Machine-learning estimates, not calculations

With ML-estimated r2SCAN meta-GGA, we obtain for diffusion of O-site S via O vacancies in zircon-type O4SiZr [I41/amd] (q=-2) a migration barrier of 4.23 eV.